Surrogate-model predictions

* cubic yttrium sesquioxide (Ia-3), N atom occupying an O lattice site neighboring a Mg atom occupying an Y lattice site: ML-predicted HSE06 (remark: shallow levels aren't counted) ε(3+/2+) − E<sub>v</sub> 1.64 eV
* rutile tin(IV) oxide, Ga atom occupying a Sn lattice site neighboring an Ag atom occupying a Sn lattice site: ML-HSE06 (remark: shallow levels aren't counted) ε(-/2-) − E<sub>v</sub> 1.43 eV